| Compound | Space group | Theory | Result |
|---|---|---|---|
| Ba3Rh(CN)3 | P6_3/m | ML-r2SCAN shifted to the HSE06 gap | direct absorption edge (α = 1 μm⁻¹) 1.61 eV |
| Pm-3m LaPd3(110) on I-43m Pd16S7(110) | - | ML-r2SCAN+rVV10 | minimum atom–atom distance between film and substrate 2.49 Å |
| Zn2Pd13 | P-1 | ML-r²SCAN | magnetization M 0.128 μB/atom |
| Y5Cs3 | Cmmm | ML-r²SCAN | imaginary part of the dielectric constant due to interband transitions at 1.5 eV 15.6 |